Estimated by a model fitted to DFT

At the ML-estimated r²SCAN+rVV10 level, a copper dialuminide (110)/CuAu3(100) stack shows a work of separation of 2.98 J/m².
At the ML-estimated r²SCAN+rVV10 level, Imm2 Cu2SnTe3(010) on P63/mmc InGaO3(0001) (remark: this method failed a lab check: work of separation) shows a work of separation of 0.79 J/m².
According to ML-estimated r²SCAN+rVV10, a Ba3As2O8(0001)/sodium phosphide (10-10) stack has a work of separation of 0.63 J/m².
At the ML-estimated r²SCAN+rVV10 level, a PdCoO2(0001)/hafnium dodecaboride (110) stack shows a work of separation of 5.36 J/m².
According to ML-estimated r²SCAN+rVV10, Cmcm TiSi2(001) on Fm-3m PaN(111) has a work of separation of 3.28 J/m².
According to ML-estimated r²SCAN+rVV10, an aluminum(100)/tantalum diboride (10-12) stack has a work of separation of 3.15 J/m².
At the ML-estimated r²SCAN+rVV10 level, a zirconium monosilicide (111)/vanadium aluminum carbide (10-10) stack shows a work of separation of 2.02 J/m².
According to ML-estimated r²SCAN+rVV10, Fm-3m Pt(110) on F-43m GaN(110) (remark: this method failed a lab check: work of separation) has a work of separation of 2.64 J/m².